Rough figures, taken from calculations and perturbed at random.

For the SrHf0.75Ti0.25O3–KTa0.25Nb0.75O3 heterointerface grown on KTa0.5Nb0.5O3(001) (remark: this method failed a lab check: barrier for electrons), approximate dielectric-dependent hybrid + spin-orbit coupling gives the CBM of KTa0.25Nb0.75O3 relative to SrHf0.75Ti0.25O3 as about -1.58 eV.
When the Mo–vacancy pair moving on the Au sublattice in Au (gold) is treated with approximate r2SCAN, the energy of vacancy formation is about 0.2 eV.
Method: approximate r2SCAN with HSE06 band edges; property: n-type barrier height; structure: Nb3Ga2 on ZnO (10-10) (remark: this method failed its lab check); value: -0.36 eV.
This section concerns Mg substituting for Ga adjacent to a missing Ga atom in GaP (gallium phosphide) (remark: Mg_Ga–v_Ga can rearrange into a lower defect), whose E(d = 5.45 Å) − E(nearest pair) for q = -4 (lowest found) in approximate r2SCAN is -0.04 eV.
Result for Al substituting for Hf adjacent to La substituting for Zr in HfZrO4 (HZO) (Pc, #7, chemically ordered alloy) (remark: Al_Hf–La_Zr(0) can rearrange into a lower defect; the host may rearrange around Al_Hf–La_Zr(0); Al_Hf–La_Zr can rearrange into a lower defect), approximate r2SCAN level, metastable charge-state transition level (0/1-) referenced to the VBM: about 0.48 eV.
Estimated p-type barrier height for Fm-3m YB12(111) on R-3 CrCl3(0001) (remark: this method failed a lab check: a barrier's change between two metals on one substrate) (approximate r2SCAN+rVV10 with HSE06 band edges): about 2.42 eV.
In the case of SiH on WSe2, the CBM of SiH relative to WSe2 from approximate r2SCAN+rVV10 with HSE06 band edges is about 0.9 eV.
When Mg substituting for Si adjacent to S substituting for O in low quartz (silica) is treated with approximate PBE0, the association energy ((Mg_Si-S_O)²⁻ formed from Mg_Si²⁻ + S_O⁰, energy released on pairing) is 0.74 eV.
The CBM of In0.0625Ga0.9375P relative to Al0.125Ga0.875P that approximate HSE06 + spin-orbit coupling assigns to Al0.125Ga0.875P/In0.0625Ga0.9375P on GaP(001) is -0.1 eV.
The approximate r2SCAN (VASP, relaxed) prediction for the segregation energy E_seg from the bulk of P for Si in plane 3 (site 1, with 4 Si as neighbours) at a contact of amorphous Ti0.33Si0.67 on Si, sample 3 is about -0.3 eV.
Note that the approximate r2SCAN+rVV10 with HSE06 band edges VBM of Li2S relative to BaSrTi2O6 for Li2S (110)/BaSrTi2O6 (100) [perovskite (110)] is 2.2 eV.
If you need the partition energy E_part (in In0.25Ga0.75N − in GaN) for zinc sitting on gallium or indium sites where the In0.25Ga0.75N layer meets the underlying GaN(0001) (2.85×10¹⁴ cm⁻²), approximate r2SCAN gives -0.23 eV.
What does approximate HSE06 give for the charge-state transition level (4-/5-) referenced to the VBM of Ti substituting for Hf adjacent to a missing Hf atom in m-hafnium oxide (remark: Ti_Hf–v_Hf(-4) may not be converged; some electrons of Ti_Hf–v_Hf(-5) may be the host's own; Ti_Hf–v_Hf(-5) may not be converged; Ti_Hf–v_Hf can rearrange into a lower defect)? about 4.91 eV.
Checked the approximate r2SCAN+rVV10 W_ad (unrelaxed) for ML phosphorene in contact with WSi2 (110) and got 1.63 J m-2.
Within approximate r2SCAN (VASP, relaxed), the segregation energy E_seg from the bulk for the Se_Si impurity at film site 6 in wide sample 5 of the Si/a-Ti0.50Si0.50 interface (local coordination 4 Ti + 2 Si) comes to -2.1 eV.
Going by approximate r2SCAN+rVV10, the ideal work of separation (W_sep) for R3m NiS(11-20) on I41/amd GdVO4(110) (remark: this method failed a lab check: work of separation) should be 0.5 J m-2.
For the diffusivity activation energy E_A for the Zn–vacancy pair moving on the Ag sublattice in Ag (silver), the approximate r2SCAN value is about 1.2 eV.
